K2RbYAu2O4 in Pnnm was studied in ML-r²SCAN, where its r2SCAN-calculated ε_inf equals 3.67. Within an ML model of the study of a defect (r²SCAN+rVV10, against HSE06's band edges), F replacing O in orthorhombic PbO in No. 57 (remark: further charges may be stable) is found to have a defect formation energy E_f (EF at midgap, most favorable chemical potentials) of -0.31 eV. Within ML-r²SCAN, monoclinic K₂Cr₂PuS₆ in No. 12 is found to have a r2SCAN-calculated ε_inf of 6.10. Within ML-r²SCAN+rVV10, monoclinic Ba₂YZn₂W₄ in No. 12 is found to have a plasma frequency ωp of 2.75 eV. Within ML-r²SCAN, cubic Zr₃OC in No. 221 is found to have a bulk modulus B of 191 GPa. monoclinic LuY₁₅Mo₁₆O₄₈ in No. 8 was studied in ML-r²SCAN+U, where its electron effective mass m* equals 4.0 m_0. a (011)-oriented orthorhombic Sc₅Pd₄Si₆ surface in No. 71 was studied in ML-r²SCAN+rVV10, where its work function φ equals 3.90 eV. C on As's site in ZnGa2SiAs4 in I-42m was studied in ML-DD-RSH-CAM (remark: further charges may be stable), where its (0/-) defect level above the top of the valence band equals 0.00 eV. Within ML-HSE06+SOC, the ZnS₀.₂₅Se₀.₃₇₅Te₀.₃₇₅/Zn₀.₆₈₇₅Cd₀.₃₁₂₅Se₀.₇₅Te₀.₂₅ heterojunction, coherently strained to (001)-oriented InP (remark: this method failed a lab check) is found to have a ΔEv (ZnS₀.₂₅Se₀.₃₇₅Te₀.₃₇₅ relative to Zn₀.₆₈₇₅Cd₀.₃₁₂₅Se₀.₇₅Te₀.₂₅) of 0.10 eV. a (001)-oriented orthorhombic Sr₂Ga₂BiN surface in No. 59 was studied in ML-r²SCAN+rVV10, where its work function φ equals 2.74 eV. Within ML-r²SCAN, a (001)-oriented tetragonal SrAcMgAsO₆ surface in No. 131 is found to have an E_vac − E_VBM of 4.60 eV. Ir on Cu's site in CeCuS2 in P21/c was studied in ML-DD-RSH-CAM (remark: further charges may be stable), where its (0/-) defect level above the top of the valence band equals 2.15 eV. Interstitial H in LaInO3 in Pnma (in the growth that favours it most) was studied in ML-r²SCAN with HSE06 band edges (remark: further charges may be stable), where its formation energy with the Fermi level at midgap equals 0.66 eV. tetragonal MgNi₃C in No. 115 was studied in ML-r²SCAN, where its bulk modulus B equals 177 GPa. melt-quenched amorphous Ge₃₂Sb₈Se₃₃Si₂₇ was studied in ML-HSE06 (remark: a learned potential made the glass), where its estimated bandgap without tail states equals 1.70 eV. A neutral vacant Ta site in cubic Ta₃Ba₂N in No. 213 (tantalum-rich environment) was studied in ML-r²SCAN, where its defect formation energy equals 1.84 eV. amorphous Si6As4In78S12 was studied in ML-r²SCAN+rVV10 (remark: a learned potential made the glass), where its mass density (ρ) equals 6.02 g cm⁻³. monoclinic Cu₃Mo₂O₉ in No. 15 was studied in ML-HSE06, where its static dielectric constant ε0 equals 8.2. a (023)-oriented orthorhombic Sc₄GeN₂ surface in No. 63 was studied in ML-r²SCAN, where its work function φ equals 3.13 eV. amorphous Te74Ta26 oxynitride with 40% N was studied in ML-r²SCAN (remark: a learned potential made the glass), where its formation energy equals -1.28 eV atom⁻¹. tetragonal Th₂ScMgCo in No. 123 was studied in ML-r²SCAN, where its plasma frequency ωp equals 3.63 eV. Within ML-r²SCAN, LaAc2S3 in Immm is found to have a bulk modulus B of 77 GPa. Within ML-r²SCAN+U, tetragonal Cu₃VO₅ in No. 129 is found to have a heat of formation of -1.27 eV atom⁻¹. tetragonal Ag₂InBSe₄ in No. 82 was studied in ML-r²SCAN (remark: without LO-TO splitting), where its top zone-centre optical mode equals 533 cm^-1. BeAu on 3C-SiC(001) was studied in ML-r²SCAN with HSE06 band edges (remark: this method failed a lab check), where its electron barrier height equals 0.46 eV. Within ML-r²SCAN, the amorphous ZrO₂–NbPt interface, with 4.5 O/nm² at the interface (remark: a learned potential made the glass) is found to have an unrelaxed Wad of 3.81 J/m2. Within ML-r²SCAN with HSE06 band edges, Cr replacing Sc in monoclinic ordered Sc₀.₁₂₅Al₀.₈₇₅N in No. 8 (remark: further charges may be stable) is found to have a (0/-) defect level above the top of the valence band of 4.13 eV. a (101̄0)-oriented rhombohedral Bi₂HgS₄ surface in No. 166 was studied in ML-r²SCAN+D4, where its E_vac − E_VBM equals 5.62 eV. A neutral vacant Ba site in rhombohedral Ba₂Cu₁₂Al₅ in No. 166 (barium-rich environment) was studied in ML-r²SCAN, where its defect formation energy equals 2.02 eV. The Al self-interstitial in monoclinic InAl₂As₃ in No. 9 was studied in ML-HSE06 (remark: further charges may be stable), where its (+/0) defect level above the top of the valence band equals 2.01 eV. Ni (111) in contact with fluorite-structured CaF₂ (111) was studied in ML-r²SCAN+rVV10 with HSE06 band edges, where its electron barrier height equals 3.82 eV. Ta (110) in contact with thortveitite-structured Y₂Si₂O₇ (110) was studied in ML-r²SCAN+rVV10 with HSE06 band edges, where its electron barrier height equals 1.84 eV.